Crystal & Symmetry & Case & Functional & Remark & Result \\
\hline
BeZnGe$_{2}$As$_{4}$ & I$\bar{4}$ & antisite zinc on the beryllium sublattice (Zn$_\text{Be}$), at the defect's most favorable μ limit & ML-r²SCAN with HSE06 band edges & further charges may be stable & defect formation energy at mid-gap 0.00 eV \\
ordered Hf$_{0.5}$Ti$_{0.5}$O$_{2}$ & I4$_{1}$/a & interstitial hydrogen (H$_\text{i}$), at the defect's most favorable μ limit & ML-r²SCAN with HSE06 band edges & further charges may be stable & defect formation energy at mid-gap 0.66 eV \\
ordered Ga$_{0.5}$Al$_{0.5}$Sb & P$\bar{4}$m2 & antimony self-interstitial (Sb$_\text{i}$), at the defect's most favorable μ limit & ML-r²SCAN+rVV10 with HSE06 band edges & further charges may be stable & defect formation energy at mid-gap 3.21 eV \\
AgI & P6$_{3}$mc & interstitial hydrogen (H$_\text{i}$) & an ML model of the study of a defect (r²SCAN, against HSE06's band edges) & further charges may be stable & defect formation energy for a midgap Fermi level, minimized over the allowed atomic chemical potentials 2.09 eV \\
BaWTeO5F2 & P21/c & As on Te's site, in the growth that favours it most & ML-r²SCAN with HSE06 band edges & further charges may be stable & defect formation energy at mid-gap 1.21 eV \\
CuGaGe$_{2}$P$_{4}$ & I$\bar{4}$ & interstitial hydrogen (H$_\text{i}$) & an ML model of the study of a defect (r²SCAN+rVV10, against HSE06's band edges) & further charges may be stable & defect formation energy for a midgap Fermi level, minimized over the allowed atomic chemical potentials 1.92 eV \\
YAl$_{3}$(BO$_{3}$)$_{4}$ & R32 & palladium-on-yttrium substitution (Pd$_\text{Y}$), at the defect's most favorable μ limit & ML-r²SCAN with HSE06 band edges & further charges may be stable & defect formation energy at mid-gap 0.76 eV \\
ZnFeS$_{2}$ & C222 & arsenic-on-sulfur substitution (As$_\text{S}$), at the defect's most favorable μ limit & ML-r²SCAN+rVV10 with HSE06 band edges & further charges may be stable & defect formation energy at mid-gap 0.95 eV \\
InAs & F$\bar{4}$3m & magnesium-on-indium substitution (Mg$_\text{In}$), at the defect's most favorable μ limit & ML-r²SCAN+rVV10 with HSE06 band edges & further charges may be stable & defect formation energy at mid-gap 0.59 eV \\
NdOCl & P4/nmm & interstitial hydrogen (H$_\text{i}$) & an ML model of the study of a defect (r²SCAN+rVV10, against HSE06's band edges) & further charges may be stable & defect formation energy for a midgap Fermi level, minimized over the allowed atomic chemical potentials 1.50 eV \\
HgSe & P3$_{2}$21 & nitrogen-on-selenium substitution (N$_\text{Se}$), at the defect's most favorable μ limit & ML-r²SCAN+rVV10 with HSE06 band edges & further charges may be stable & defect formation energy at mid-gap 3.89 eV \\
orthorhombic ZnTa$_{2}$O$_{6}$ & - & tungsten-on-tantalum substitution (W$_\text{Ta}$), at the defect's most favorable μ limit & ML-r²SCAN with HSE06 band edges & further charges may be stable & defect formation energy at mid-gap -0.65 eV \\
Na$_{5}$AlO$_{4}$ & Pbca & yttrium-on-oxygen substitution (Y$_\text{O}$), at the defect's most favorable μ limit & ML-r²SCAN with HSE06 band edges & further charges may be stable & defect formation energy at mid-gap 2.73 eV \\
La$_{2}$ZnHfO$_{6}$ & P2$_{1}$/c & antisite hafnium on the zinc sublattice (Hf$_\text{Zn}$), at the defect's most favorable μ limit & ML-r²SCAN with HSE06 band edges & further charges may be stable & defect formation energy at mid-gap -0.66 eV \\
Ca$_{3}$Al$_{2}$Si$_{3}$O$_{12}$ & Ia$\bar{3}$d & cobalt-on-aluminum substitution (Co$_\text{Al}$), at the defect's most favorable μ limit & ML-r²SCAN with HSE06 band edges & further charges may be stable & defect formation energy at mid-gap 0.28 eV \\
YF3 & Pnma & Zr on Y's site, in the growth that favours it most & ML-r²SCAN with HSE06 band edges & further charges may be stable & defect formation energy at mid-gap -1.30 eV \\
bismuth iron garnet (Bi$_{3}$Fe$_{5}$O$_{12}$) & - & fluorine-on-oxygen substitution (F$_\text{O}$), at the defect's most favorable μ limit & ML-r²SCAN with HSE06 band edges & further charges may be stable & defect formation energy at mid-gap 0.35 eV \\
GeP & Cmc2$_{1}$ & carbon-on-phosphorus substitution (C$_\text{P}$), at the defect's most favorable μ limit & ML-r²SCAN+rVV10 with HSE06 band edges & further charges may be stable & defect formation energy at mid-gap 2.23 eV \\
Ca$_{3}$SiO & Imma & aluminum-on-silicon substitution (Al$_\text{Si}$), at the defect's most favorable μ limit & ML-r²SCAN with HSE06 band edges & further charges may be stable & defect formation energy at mid-gap 0.41 eV \\
Mg5Ag2Sb4 & I-4 & interstitial H, in the growth that favours it most & ML-r²SCAN+rVV10 with HSE06 band edges & further charges may be stable & defect formation energy at mid-gap 1.28 eV \\
Ir2S3 & Pbcn & Nb on Ir's site, in the growth that favours it most & ML-r²SCAN with HSE06 band edges & further charges may be stable & defect formation energy at mid-gap 1.54 eV \\
PdS & P4$_{2}$/m & chlorine-on-sulfur substitution (Cl$_\text{S}$), at the defect's most favorable μ limit & ML-r²SCAN with HSE06 band edges & further charges may be stable & defect formation energy at mid-gap 0.12 eV \\
HgCd7Te8 & Cm & interstitial Co & an ML model of the study of a defect (r²SCAN+rVV10, against HSE06's band edges) & further charges may be stable & defect formation energy for a midgap Fermi level, minimized over the allowed atomic chemical potentials 1.69 eV \\
BaHf$_{2}$O$_{5}$ & C2/m & potassium-on-barium substitution (K$_\text{Ba}$), at the defect's most favorable μ limit & ML-r²SCAN with HSE06 band edges & further charges may be stable & defect formation energy at mid-gap -0.75 eV \\
Mg$_{3}$BeTe$_{6}$S$_{2}$ & I$\bar{4}$2m & antisite magnesium on the tellurium sublattice (Mg$_\text{Te}$), at the defect's most favorable μ limit & ML-r²SCAN+rVV10 with HSE06 band edges & further charges may be stable & defect formation energy at mid-gap 2.32 eV \\
Ba3Ge4P6 & P21/m & Ba vacancy, in the growth that favours it most & ML-r²SCAN+rVV10 with HSE06 band edges & further charges may be stable & defect formation energy at mid-gap 1.25 eV \\
PbMgGeS$_{4}$ & I$\bar{4}$ & fluorine-on-sulfur substitution (F$_\text{S}$), at the defect's most favorable μ limit & ML-r²SCAN+rVV10 with HSE06 band edges & further charges may be stable & defect formation energy at mid-gap 1.07 eV \\
Cu$_{2}$Be$_{2}$GeO$_{5}$ & Cmc2$_{1}$ & germanium-site vacancy (V$_\text{Ge}$), at the defect's most favorable μ limit & ML-r²SCAN with HSE06 band edges & further charges may be stable & defect formation energy at mid-gap 1.57 eV \\
CuMg$_{2}$AlSe$_{4}$ & I$\bar{4}$2m & nickel-on-copper substitution (Ni$_\text{Cu}$), at the defect's most favorable μ limit & ML-r²SCAN with HSE06 band edges & further charges may be stable & defect formation energy at mid-gap 0.64 eV \\
Mg$_{2}$GaSbN$_{4}$ & Pmn2$_{1}$ & zinc-on-gallium substitution (Zn$_\text{Ga}$) & an ML model of the study of a defect (r²SCAN, against HSE06's band edges) & further charges may be stable & defect formation energy for a midgap Fermi level, minimized over the allowed atomic chemical potentials 1.53 eV \\
Cs2PbO2 & P-1 & Bi on Pb's site & an ML model of the study of a defect (r²SCAN+rVV10, against HSE06's band edges) & further charges may be stable & defect formation energy for a midgap Fermi level, minimized over the allowed atomic chemical potentials 0.34 eV \\
ZrO$_{2}$ & Pbca & vanadium-on-zirconium substitution, at the defect's most favorable μ limit & ML-r²SCAN with HSE06 band edges & further charges may be stable & defect formation energy at mid-gap 1.07 eV \\